* KNa4SbO5 (C2/m), O migration by the vacancy mechanism, charge: -2, path: the easiest: ML-HSE06 on a learned potential's paths E_mig 0.91 eV
* LaRh2 contact to ZnSe(110): ML-r²SCAN interface energy -0.50 J/m^2
* cubic MgB2O4 (Fd-3m, cubic): ML-r²SCAN isotopically pure average lattice thermal conductivity at 300 K (r2SCAN, BTE) 29.5 W m-1 K-1
* monoclinic Bi2In2Mg2Rh (C2/m, monoclinic): ML-r²SCAN estimated E_gap 0.00 eV
* interface between CuZn(110) and TiB(210) (FeB structure): ML-r²SCAN+rVV10 (remark: this method failed a lab check) reversible work per unit area to separate the interface into two free surfaces 3.32 J/m^2
* orthorhombic Ag2MgSe2 (Fmm2, orthorhombic): ML-r²SCAN electronic dielectric constant 7.00
* melt-quenched amorphous Ba0.49Si0.28Al0.23O1.4: ML-r²SCAN+rVV10 (remark: a learned potential made the glass) gravimetric density 4.31 g/cm^3
* orthorhombic MgSrGe (Pnma, orthorhombic), (001) slab: ML-r²SCAN workfunction 2.21 eV